Mg3Si8Ag2O20 (Pm) by ML-r2SCAN meta-GGA → valence-band hole effective mass 11 m0
CsYS2 (No. 14) by ML-r2SCAN meta-GGA → shear modulus 16 GPa